Surrogate-model predictions

estimated HSE06 gives a nearest-neighbor pair of substitutional Si on the O sublattice and Si on the Al site in alpha-Al2O3 (remark: shallow levels aren't counted) a position of the +3/+1 level above the VBM of 2.64 eV.

ML-HSE06 gives the 1NN complex of a single Ta atom replacing Hf with a single Li atom replacing Hf in HfZrO4 (Pc) (an ordered alloy) (remark: shallow levels aren't counted) a position of the +2/+1 level above the VBM of 0.49 eV.

ML-estimated HSE06 predicts that Si on O's site next to Sr on Hf's site in monoclinic HfO2 (remark: shallow levels aren't counted) has a (+4/+2) level measured from the valence band maximum of 2.42 eV.

estimated HSE06 predicts that the 1NN complex of As occupying one O site with the Mo_Zr substitutional defect in monoclinic ZrO2 (P21/c) (remark: shallow levels aren't counted) has a ε(+4/+3) referenced to the valence band edge of 1.72 eV.

ML-HSE06 gives a Nb_Ga substitution paired with an extra, interstitial gallium atom in wurtzite GaN (P63mc) (remark: shallow levels aren't counted) a location of ε(+5/+3) above the valence band edge of 0.75 eV.

ML-predicted HSE06 gives the Si_Al-Sn_Al complex in wurtzite AlN (P63mc) (remark: shallow levels aren't counted) a +2/0 level, VBM-referenced of 3.87 eV.

surrogate HSE06 gives a nearest-neighbor pair of a Si atom occupying a Ga site and Hf on the Ga site in zinc-blende GaAs (remark: shallow levels aren't counted) a ε(+1/0) above the valence band maximum of 1.33 eV.

ML-predicted HSE06 gives substitutional Zn on the Si sublattice paired with the Si vacancy in 4H-SiC (remark: shallow levels aren't counted) a -3/-4 level relative to the VBM of 3.08 eV.

ML-HSE06 predicts that an interstitial Ni atom immediately neighbouring interstitial C in diamond (C) (remark: shallow levels aren't counted) has a 0/-1 level, VBM-referenced of 3.75 eV.

ML-estimated HSE06 gives Ca substituting for Ge as a nearest neighbour of Si on the Ge sublattice in quartz-type GeO2 (remark: shallow levels aren't counted) a ε(0/-1) − E_V of 2.32 eV.

ML-estimated HSE06 predicts that In on Hf's site next to Ti on Si's site in hafnon, HfSiO4 (remark: shallow levels aren't counted) has a transition level above valence band (-1/-2) of 5.2 eV.